Estimates, from a fitted model

# ML-estimated C11 [gigapascals]; ML-estimated Youngs modulus [gigapascals]
ZrS0.784Se0.196 | 205, 150
B4 Eu7 O28 Ti6 | 281, 200
Mn1 N1 Os2 | 465, 320
Ca<sub>0.2</sub>Mg<sub>0.8</sub>H<sub>2</sub> | 83, 80
Al2 Ge1 O4 | 152, 130
Al2 Mn3 O12 Pt3 | 298, 180
BaLiNd3MnO8 [I4/mmm] | 214, 170
Tl3VO4 | 46.6, 27
Ni<sub>2.98</sub>Co<sub>0.06</sub>Al<sub>0.88</sub>Ta<sub>0.08</sub> | 236, 220
C1 Dy1 N2 S2 | 91, 57
cubic Fe1 Ni1 Ti1 [Fm-3m] | 214, 180
Hf2 Sc1 | 130, 110
Br1 Ho1 O1 | 147, 69
As1 Gd1 S4 | 74, 48
trigonal ordered K<sub>1.5</sub>Li<sub>0.5</sub>CrO<sub>4</sub> [P-3m1] | 53, 37
N<sub>0.2</sub>O<sub>1.8</sub> | 21.7, 16
La1 Si3 | 126, 120
tetragonal Ag3 Ti1 [I4/mmm] | 155, 110
Dy<sub>2</sub>Bi<sub>0.06</sub>Si<sub>1.94</sub>S<sub>7</sub> | 87, 65
CaIF | 66, 36
Nb2 Ta3 Ti3 V3 | 199, 120
La3 Na1 O6 Ru1 | 200, 140
Ni3Ge7 | 192, 140
F [Fm-3m] | 6.9, 9
Fe1 Mn1 Rh1 | 189, 180
CdBi2 | 58, 34
Ag7 Ga1 S2 Se3 | 69, 41
Be4PdO [F-43m] | 297, 230
cubic Fe<sub>0.9977</sub>Mg<sub>0.0023</sub> [Fm-3m] | 224, 210
Ga<sub>0.05</sub>In<sub>0.95</sub> | 52, 23
Sn3Sb4 [P63/m] | 70, 54